Properties predicted by machine learning for known or invented materials:

Crystal, Space group, Functional, Bulk modulus K [GPa]
tetragonal Rh2CuGaB, "P4/mmm, tetragonal", ML-r2SCAN, 200
monoclinic Hf8Fe9AgSb4Te8Ir12, "C2, monoclinic", ML-r2SCAN, 147